Approximate values from a learned model

| compound | space group | method | interband ε_2 at 2 eV |
|---|---|---|---|
| CaCuHf3Sr | #69 | ML-r²SCAN | 16.8 |
| GaSi3Y3 | #44 | ML-r²SCAN | 16.1 |
| Ba5Cu4Pd4 | #166 | ML-r²SCAN | 11.3 |
| AlFe7La2 | #115 | ML-r²SCAN | 20.9 |